Machine-learning estimates, not calculations

crystal; method; remark; result
P212121 BaGeO3(001) on Fd-3m Ge(111); ML-predicted r2SCAN+rVV10; -; interface separation energy 0.67 J/m^2
cubic platinum (100)/cubic gold (110) junction; ML-predicted r2SCAN+rVV10; -; interface separation energy 3.3 J/m^2
Fm-3m VN(100) on P63/mmc Co(10-10); ML-predicted r2SCAN+rVV10; -; interface separation energy 2.88 J/m^2
copper (111)/tetragonal zirconia-structured hafnium oxide (001) interface; ML-predicted r2SCAN+rVV10; this method failed a lab check: a work of adhesion's change between two substrates; work of interfacial separation per unit area 0.85 J/m^2
cubic niobium (100)/cubic trinickel silicide (100) junction; ML-predicted r2SCAN+rVV10; -; interface separation energy 4.61 J/m^2
cubic cobalt aluminide (110)/rhombohedral copper aluminum oxide (011̄2) junction; ML-predicted r2SCAN+rVV10; this method failed a lab check: work of separation; interface separation energy 1.31 J/m^2
P63/mmc Ru(10-10) on I4/mcm Mo5Ge3(110); ML-predicted r2SCAN+rVV10; -; interface separation energy 4.79 J/m^2
Fd-3m MgCu2(110) on Im-3m Nb(110); ML-predicted r2SCAN+rVV10; -; interface separation energy 3.26 J/m^2
hexagonal rhenium (0001)/hexagonal magnesium (0001) junction; ML-predicted r2SCAN+rVV10; -; interface separation energy 2.81 J/m^2
cubic ScPd₃ (100)/cubic SiGe (110) junction; ML-predicted r2SCAN+rVV10; this method failed a lab check: work of separation; interface separation energy 3.38 J/m^2
CuPd (110)/lithium oxide (110) interface; ML-predicted r2SCAN+rVV10; this method failed a lab check: a work of adhesion's change between two substrates; work of interfacial separation per unit area 1.37 J/m^2
titanium disilicide (010) (Cmcm)/tetragonal TiGa₃ (101) junction; ML-predicted r2SCAN+rVV10; -; interface separation energy 3.09 J/m^2